All results below come from a machine-learned surrogate that estimates what the named method would give; none is a calculation or measurement. Some random noise has been added.

For reference, the ML-estimated r2SCAN relaxed separation work (lower of the values for leaving the impurity on the film or on the substrate) for rock salt-type HfC(110) coated with Al(001), with 9.9e14 atoms/cm² of Cl at the boundary (remark: not checked against measurements) is 0.86 J/m2.
ML-estimated r2SCAN+rVV10 puts the interfacial work of separation (both surfaces relaxed, impurity retained by the one that binds it more strongly) for the Co(0001)/rock salt-type TiC(110) interface with H impurities at 1.4e15 cm⁻² (remark: this method has passed no lab check, and failed one on pairs that react) at 2.5 J/m2.
Property: impurity-modified work of separation; system: Ta(110) bonded to YAlO3(100) (orthorhombic perovskite structure) with 9.2 atoms/nm² of O in between (remark: not checked against measurements); ML-estimated r2SCAN value: 1.2 J/m2.
The ML-estimated r2SCAN+rVV10 number for the relaxed separation work (lower of the values for leaving the impurity on the film or on the substrate) of an interface holding 5.1 S atoms per square nanometre between Au(111) and MgWO4(010) (wolframite structure) (remark: this method failed a lab check: a work of adhesion's change between two substrates) is 0.3 J/m².
If ML-estimated r2SCAN is used for the Os(0001)/NiGe(111) (MnP structure) interface with a sheet density of 1.1e15 F atoms per cm² (remark: not checked against measurements), the resulting interfacial work of separation (both surfaces relaxed, impurity retained by the one that binds it more strongly) is 0.63 J/m².
ML-estimated r2SCAN+rVV10 puts the work of separation for a film of Pd(001) on β-silicon nitride-type Si3N4(0001) with 0.90 ML of S at the interface (remark: this method failed its lab check) at 1.2 J/m2.
For a film of Ba(110) on Sc2O3(110) (bixbyite structure) with 1.12 ML of Cl at the interface (remark: this method failed a lab check: a work of adhesion's change between two substrates), we find the ML-estimated r2SCAN+rVV10 relaxed film-substrate work of separation to be about 1.0 J/m².
Within ML-estimated r2SCAN, the interfacial work of separation (both surfaces relaxed, impurity retained by the one that binds it more strongly) for an interface holding an amount of S equivalent to 0.17 ML between TiN(001) and MnP-type PtSi(111) (remark: not checked against measurements) comes to about 0.4 J/m².
The entry for the interface between TiAl(101) and polar orthorhombic hafnia-type ZrO2(210) containing Mg impurities at 7.8e14 cm⁻² (remark: not checked against measurements) records the ML-estimated r2SCAN work of adhesion (energy per area to part the interface into relaxed surfaces, leaving the impurity where the energy is lower) as 1.42 J/m2.
For a system consisting of the interface between Ag(001) and MgF2(110) (rutile structure) containing H at an areal density of 12.1 nm^-2 (remark: this method failed a lab check: a work of adhesion's change between two substrates), the ML-estimated r2SCAN+rVV10 work of separation (relaxed, with the impurity staying on whichever surface gives the lower energy) is 0.5 J/m².
Within ML-estimated r2SCAN+rVV10, the relaxed work of separation (cost per unit area of detaching the film, with the impurity on the more favourable face) for Ag(001) bonded to anti-rutile-type Ti2N(101) with B at a dose of 5.9e14 cm^-2 in between (remark: this method has passed no lab check, and failed one on pairs that react) comes to 2.5 J/m2.
The ML-estimated r2SCAN data give the relaxed film-substrate work of separation for Ta(110) on Ta2O5(100) (B-type pentoxide structure) with 1.10 ML of Zr where the two meet (remark: not checked against measurements) as 2.54 J/m².
The ML-estimated r2SCAN+rVV10 prediction for the relaxed adhesion energy (work per area to split the interface, minimized over which surface keeps the impurity) of LaAlO3(10-14) (rhombohedral perovskite structure) covered first with 11.1 Si atoms per square nanometre and then with W(110) (remark: this method failed a lab check: a work of adhesion's change between two substrates) is about 2.2 J/m².
Q: What is the ML-estimated r2SCAN relaxed film-substrate work of separation for an interface holding H at a coverage of 1/2 ML between TiN(001) and WC-ended W2C(110) (ζ-Fe2N structure) (remark: not checked against measurements)? A: 0.9 J/m2.
Here the relaxed adhesion energy (work per area to split the interface, minimized over which surface keeps the impurity) for TiN(001) in contact with LaPO4(010) (monazite structure) across an interface containing 1.0e15 atoms/cm² of Cl (remark: not checked against measurements) is given by ML-estimated r2SCAN as about 0.07 J/m².
